Estimates, from a fitted model

# ML-estimated effective electron mass [m₀]; ML-estimated modulus of rigidity [gigapascals]
Na2CeP2O8 (C2/c) 37.1, 32
HgNa₂S₂ 0.449, 13
P₂SnSr (I4̄2d) 0.199, 21
BrPd 0.80, 11
RbSe 0.56, 7.4
Ba₂C 0.391, 9
Zn₀.₆Cd₀.₄Se 0.127, 22
Li3Ag3Sb2 0.261, 22
CuGe₅S₈ 0.66, 20
F 3.91, 3.5
NaSe₂Tm 0.52, 28
Zn0.96Cu0.04O 0.373, 43
Mg₃.₄₉Y₀.₀₀₈Hf₀.₀₀₂Sb₂ 0.312, 16
RbSc5S8 0.80, 33
CCd₂ 0.106, 44
Ge₆N₁₁Tm₃ 0.378, 90